Estimated by a model fitted to DFT

Q: What does surrogate HSE06 give for vanadium in an interstitial position adjacent to an oxygen interstitial in ferroelectric orthorhombic HfO2?
A: The binding energy (positive if they attract) (O_i(-2) + vanadium_i(+2) → O_i–vanadium_i(0)) is 1.19 eV.

Q: What does ML-estimated HSE06 give for Re on W's site next to interstitial Be in bulk 2H-WS2?
A: The stabilization energy of the pair in Re_W(+1) + Be_i(+1) → Re_W–Be_i(+2) is -0.43 eV.

Task: estimate the estimated HSE06 result for substitutional P on the Sn sublattice beside Ga at a Sn site in rutile SnO2 (P42/mnm).
Answer: binding energy (positive if they attract) (between neutral defects) 2.74 eV

Q: What does estimated HSE06 give for a vacancy on the Zn site beside Ti replacing a Zn atom in zinc-blende ZnTe?
A: The binding energy evaluated at the valence band's top is 0.52 eV.

Q: What does estimated HSE06 give for a complex of an arsenic atom occupying an oxygen site and a magnesium atom occupying a titanium site in anatase TiO2 (I41/amd)?
A: The binding energy (positive if they attract) (between neutral defects) is 3.54 eV.

Task: estimate the estimated HSE06 result for a nearest-neighbor pair of interstitial H and Fe at a La site in hexagonal La2O3 (remark: shallow levels aren't counted).
Answer: +2/+1 level relative to the VBM 0.88 eV

Q: What does ML-estimated HSE06 give for N on O's site next to S on O's site in cubic In2O3 (remark: shallow levels aren't counted)?
A: The +1/-1 thermodynamic level (from VBM) is 2.43 eV.

Q: What does ML-estimated HSE06 give for interstitial B diffusion in Y2O3 (Ia-3) (bixbyite, charge +1)?
A: The activation energy for migration is 1.52 eV.

Task: estimate the ML-estimated HSE06 result for the Ga_W-Ge_W pair in 2H-WSe2.
Answer: complex binding energy, Ga_W(-2) + Ge_W(-1) → Ga_W–Ge_W(-3) -0.5 eV

Q: What does ML-HSE06 give for Ta on Ce's site next to interstitial N in fluorite CeO2 (remark: shallow levels aren't counted)?
A: The 0/-1 level relative to the VBM is 3.31 eV.

Task: estimate the ML-predicted HSE06 result for a nitrogen atom at an interstitial site next to a nitrogen atom at an interstitial site in wurtzite ZnO.
Answer: binding energy (positive if they attract) (N_i(+1) + N_i(+1) → N_i–N_i(+2)) 1.7 eV

Task: estimate the ML-predicted HSE06 result for substitutional Ti on the Ga sublattice beside F in place of one N atom in wurtzite GaN (remark: shallow levels aren't counted).
Answer: charge transition level (+3/+2) below the conduction band minimum 1.74 eV